Task: estimate the ML-r2SCAN with hybrid band edges result for an a-Bi0.8Ga0.2O1.5/4H-SiC gate stack (remark: a learned potential made the glass; this method failed a lab check).
Answer: electron barrier -0.6 eV

Q: What does ML-r2SCAN with hybrid band edges give for an a-Al0.6Si0.4O1.03N0.44/GaN gate stack (remark: a learned potential made the glass; this method failed a lab check)?
A: The electron barrier is 2.8 eV.

Task: estimate the ML-r2SCAN with hybrid band edges result for amorphous B0.8Tb0.2O1.6 on 4H-SiC (remark: a learned potential made the glass; this method failed a lab check; 4f levels left out).
Answer: electron barrier 2.5 eV

Task: estimate the ML-r2SCAN with hybrid band edges result for an a-La0.9Er0.1O1.5/Si gate stack (remark: a learned potential made the glass; this method failed a lab check; 4f levels left out).
Answer: electron barrier 1.8 eV

Task: estimate the ML-r2SCAN with hybrid band edges result for an a-Al0.8In0.2O1.5/GaN gate stack (remark: a learned potential made the glass; this method failed a lab check).
Answer: electron barrier 0.8 eV

Task: estimate the ML-r2SCAN with hybrid band edges result for an a-Dy0.7Er0.3O1.5/Si gate stack (remark: a learned potential made the glass; this method failed a lab check; 4f levels left out).
Answer: electron barrier 1.5 eV

Task: estimate the ML-r2SCAN with hybrid band edges result for an a-Si0.6Ti0.4O1.71N0.19/GaN gate stack (remark: a learned potential made the glass; this method failed a lab check).
Answer: electron barrier 1.7 eV

Q: What does ML-r2SCAN with hybrid band edges give for an a-Y2O3/ML WS2 gate stack (remark: a learned potential made the glass; this method failed a lab check)?
A: The electron barrier is 3.1 eV.

Q: What does ML-r2SCAN with hybrid band edges give for an a-Si0.8Tm0.2O1.9/ML MoSe2 gate stack (remark: a learned potential made the glass; this method failed a lab check; 4f levels left out)?
A: The electron barrier is 2.4 eV.

Q: What does ML-r2SCAN with hybrid band edges give for an a-La0.7Al0.3O0.91N0.39/4H-SiC gate stack (remark: a learned potential made the glass; this method failed a lab check)?
A: The electron barrier is 0.0 eV.

Q: What does ML-r2SCAN with hybrid band edges give for an a-Ba0.7Ta0.3O1.45/Si gate stack (remark: a learned potential made the glass; this method failed a lab check)?
A: The electron barrier is 1.3 eV.

Q: What does ML-r2SCAN with hybrid band edges give for amorphous Dy0.8B0.2O1.5 on monolayer MoTe2 (remark: a learned potential made the glass; this method failed a lab check; 4f levels left out)?
A: The electron barrier is 2.8 eV.

Q: What does ML-r2SCAN with hybrid band edges give for an a-Sr0.8Al0.2O1.1/Si gate stack (remark: a learned potential made the glass; this method failed a lab check)?
A: The electron barrier is 1.2 eV.

Q: What does ML-r2SCAN with hybrid band edges give for amorphous La0.7Si0.3O1.65 on InGaAs2 (remark: a learned potential made the glass; this method failed a lab check)?
A: The electron barrier is 3.3 eV.

Task: estimate the ML-r2SCAN with hybrid band edges result for amorphous La0.7Zr0.3O1.65 on GaAs (remark: a learned potential made the glass; this method failed a lab check).
Answer: electron barrier 2.0 eV

Task: estimate the ML-r2SCAN with hybrid band edges result for an a-Hf0.8Al0.2O1.9/InSb gate stack (remark: a learned potential made the glass; this method failed a lab check).
Answer: electron barrier 3.3 eV

Q: What does ML-r2SCAN with hybrid band edges give for an a-Ca0.7Si0.3O1.11N0.12/GaN gate stack (remark: a learned potential made the glass; this method failed a lab check)?
A: The electron barrier is 1.8 eV.

Task: estimate the ML-r2SCAN with hybrid band edges result for an a-Be0.9Ti0.1O1.1/GaN gate stack (remark: a learned potential made the glass; this method failed a lab check).
Answer: electron barrier 2.0 eV

Task: estimate the ML-r2SCAN with hybrid band edges result for amorphous La0.7B0.3O1.5 on GaN (remark: a learned potential made the glass; this method failed a lab check).
Answer: electron barrier 2.2 eV

Q: What does ML-r2SCAN with hybrid band edges give for amorphous Be0.6Sr0.4O1 on GaN (remark: a learned potential made the glass; this method failed a lab check)?
A: The electron barrier is 1.8 eV.

Task: estimate the ML-r2SCAN with hybrid band edges result for amorphous ZnZrO3 on SiGe (remark: a learned potential made the glass; this method failed a lab check).
Answer: electron barrier 1.2 eV

Q: What does ML-r2SCAN with hybrid band edges give for an a-Ca0.8La0.2O1.1/ML MoS2 gate stack (remark: a learned potential made the glass; this method failed a lab check)?
A: The electron barrier is 3.2 eV.

Q: What does ML-r2SCAN with hybrid band edges give for an a-Ti0.7Hf0.3O2/ML WS2 gate stack (remark: a learned potential made the glass; this method failed a lab check)?
A: The electron barrier is 0.4 eV.

Q: What does ML-r2SCAN with hybrid band edges give for amorphous Sm0.9Be0.1O1.45 on 4H-SiC (remark: a learned potential made the glass; this method failed a lab check; 4f levels left out)?
A: The electron barrier is -0.2 eV.

Q: What does ML-r2SCAN with hybrid band edges give for an a-Ge0.7Zr0.3O2/InSb gate stack (remark: a learned potential made the glass; this method failed a lab check)?
A: The electron barrier is 2.5 eV.

Task: estimate the ML-r2SCAN with hybrid band edges result for an a-Ba0.6Nd0.4O1.2/InGaAs2 gate stack (remark: a learned potential made the glass; this method failed a lab check; 4f levels left out).
Answer: electron barrier 2.0 eV

Q: What does ML-r2SCAN with hybrid band edges give for an a-Nb2O5/InGaSb2 gate stack (remark: a learned potential made the glass; this method failed a lab check)?
A: The electron barrier is 1.4 eV.

Q: What does ML-r2SCAN with hybrid band edges give for an a-InAsO4/GaN gate stack (remark: a learned potential made the glass; this method failed a lab check)?
A: The electron barrier is -0.4 eV.

Q: What does ML-r2SCAN with hybrid band edges give for amorphous ScYO3 on monolayer MoS2 (remark: a learned potential made the glass; this method failed a lab check)?
A: The electron barrier is 3.3 eV.

Q: What does ML-r2SCAN with hybrid band edges give for amorphous Mg0.5Y0.5O1.07N0.12 on monolayer MoS2 (remark: a learned potential made the glass; this method failed a lab check)?
A: The electron barrier is 3.0 eV.

Q: What does ML-r2SCAN with hybrid band edges give for an a-Zr0.7Hf0.3O2/4H-SiC gate stack (remark: a learned potential made the glass; this method failed a lab check)?
A: The electron barrier is 0.4 eV.

Q: What does ML-r2SCAN with hybrid band edges give for an a-Ga0.6Zr0.4O1.7/Ge7Sn gate stack (remark: a learned potential made the glass; this method failed a lab check)?
A: The electron barrier is 1.9 eV.